Values estimated by a neural network for real and hypothetical materials (not calculations):

We ran ML-DFT-r2SCAN on the Pt₃Sn–c-BN(110) interface and found that its areal energy density of the interface is 3.75 J/m2.
When SrZnSiS₄ [#144] is calculated with ML-DFT-r2SCAN, the high-frequency dielectric constant ε∞ (r2SCAN) is 4.73.